Machine-learning estimates, not calculations

crystal & symmetry & case & theory & remark & result \\
\hline
monoclinic HfO2 & P21/c & F_O substitutional defect next to Co at an interstitial site & surrogate HSE06 & - & charge-conserving binding energy for F_O(+1) + Co_i(+1) → F_O–Co_i(+2) -0.14 eV \\
anatase TiO2 & - & F interstitial [-1] & ML-predicted r2SCAN & - & migration barrier 0.55 eV \\
hafnon, HfSiO4 & - & beryllium at a hafnium site next to an extra, interstitial oxygen atom & estimated HSE06 & - & reaction energy gain for Be_Hf(-2) + O_i(-2) → Be_Hf–O_i(-4) -1.14 eV \\
c-Si & - & nearest-neighbor pair of interstitial lithium and interstitial fluorine & ML-HSE06 & - & binding energy (attraction positive) for F_i(+1) + Li_i(+1) → F_i–Li_i(+2) -0.14 eV \\
4H-SiC & - & W at a C site beside N at a C site & surrogate HSE06 & shallow levels aren't counted & E(+3/+2) − E_VBM 1.33 eV \\
Al2O3 & - & Cd_Al + V_Al complex in the -4 charge state, corundum & surrogate HSE06 & - & migration barrier 2.45 eV \\
rutile GeO2 & P42/mnm & As at a site normally held by Ge immediately neighbouring Li at an interstitial site & ML-HSE06 & - & charge-neutral pair binding energy 1.12 eV \\
wurtzite GaN & P63mc & V_N-Ni_i complex & estimated HSE06 & - & binding energy of the complex formed via v_N(+1) + Ni_i(+2) → v_N–Ni_i(+3) -0.3 eV \\